About these data: all values are estimated by a machine-learned model of the named method and are neither calculated nor measured. Some random noise has been added.

The table lists the ML-r2SCAN+rVV10 impurity-modified work of separation for an overlayer of Mo (110) on Nb2O5 (111) with an amount of phosphorus equivalent to 0.71 ML at the buried interface (remark: this method failed a lab check: a work of adhesion's change between two substrates) as about 0.52 J/m^2.
Applied to the interface between Fe (110) and NaCl (110) containing 3.0 chlorine atoms per square nanometre (remark: not checked against measurements), ML-r2SCAN gives the impurity-modified work of separation as 0.07 J/m^2.
When LaGaO3 (120) covered first with 12.8 atoms of boron per square nanometre and then with In (101) (remark: this method failed a lab check: a work of adhesion's change between two substrates) is treated with ML-r2SCAN+rVV10, the work of separation (relaxed separated slabs minus the joined interface, per unit area, with the impurity on its preferred side) is about 1.1 J/m^2.
We report the ML-r2SCAN relaxed separation work (lower of the values for leaving the impurity on the film or on the substrate) for an interface holding nitrogen at a dose of 1.4e15 cm^-2 between Au (111) and corundum-type Ga2O3 (11-20) (remark: not checked against measurements) as 0.3 J/m^2.
Within ML-r2SCAN+rVV10, the relaxed work of separation (cost per unit area of detaching the film, with the impurity on the more favourable face) for Sn (100) bonded to B-ended ScB2 (0001) with 1.08 ML of boron in between (remark: this method has passed no lab check, and failed one on pairs that react) comes to about 1.2 J/m^2.
If you need the film-substrate work of separation (including relaxation, with the impurity remaining on the surface where it is more stable) for a layer of Cu (111) on a substrate of YTaO4 (010) with 1/2 ML of magnesium sandwiched between them (remark: this method failed a lab check: a work of adhesion's change between two substrates), ML-r2SCAN+rVV10 gives 1.1 J/m^2.
For a system consisting of Nb (110) deposited over 8.3 atoms of boron per square nanometre on TiAl-ended Ti3AlC (111) (remark: this method has passed no lab check, and failed one on pairs that react), the ML-r2SCAN+rVV10 relaxed work of adhesion is 5.1 J/m^2.
Question: For the Cd (0001)/tetragonal zirconia-type HfO2 (001) boundary decorated with a sheet density of 1.3e15 titanium atoms per cm² (remark: this method failed a lab check: a work of adhesion's change between two substrates), what is the work of separation (relaxed separated slabs minus the joined interface, per unit area, with the impurity on its preferred side) in ML-r2SCAN+rVV10? Answer: about 2.17 J/m^2.
Note on Ta2C (01-11) coated with Sb (0001), with phosphorus at a coverage of 1.25 ML at the boundary (remark: not checked against measurements): relaxed film-substrate work of separation with ML-r2SCAN is 0.05 J/m^2.
Next is a layer of TiN (001) on a substrate of PtSi (011) with sulfur at 0.42 monolayer coverage sandwiched between them (remark: not checked against measurements), where ML-r2SCAN puts the separation energy per unit area (after relaxation, impurity kept on the side that minimizes the energy) at 1.0 J/m^2.
Property: relaxed separation energy per unit area; system: the interface between W (110) and SrO-ended SrTiO3 (001) containing boron at a dose of 1.2e15 cm^-2 (remark: this method failed a lab check: a work of adhesion's change between two substrates); ML-r2SCAN+rVV10 value: 1.6 J/m^2.
ML-r2SCAN+rVV10 predicts the relaxed work of separation (impurity left on the energetically preferred surface) for TiN (001) in contact with ε-TaN-type TaN (10-11) across an interface containing fluorine at 3.6 atoms per nm² (remark: this method has passed no lab check, and failed one on pairs that react) to be 1.05 J/m^2.
Using ML-r2SCAN+rVV10, we find that the work of separation for Hf-ended HfB2 (0001) covered first with carbon at a dose of 1.3e15 cm^-2 and then with La (111) (remark: this method has passed no lab check, and failed one on pairs that react) is about 3.8 J/m^2.
Based on ML-r2SCAN, the relaxed film-substrate work of separation for the Pd (001)/O-ended PtCoO2 (0001) junction incorporating nitrogen at a dose of 1.2e15 cm^-2 (remark: not checked against measurements) is estimated at 0.1 J/m^2.
The interfacial work of separation (both surfaces relaxed, impurity retained by the one that binds it more strongly) that ML-r2SCAN assigns to the Au (111)/Mo-ended Mo3Si (001) stack with 7.0e14 sulfur atoms per square centimetre between the layers (remark: not checked against measurements) is 0.2 J/m^2.
Q: What is the ML-r2SCAN relaxed separation work for an interface holding boron at 10.5 atoms per nm² between In (101) and Si2N2O (010) (remark: not checked against measurements)? A: 0.8 J/m^2.
Our ML-r2SCAN+rVV10 estimate of the relaxed film-substrate work of separation for Al3Sc (111) on Al-ended V2AlC (0001) with silicon at 6.4 atoms per nm² between them (remark: this method has passed no lab check, and failed one on pairs that react) is 1.96 J/m^2.
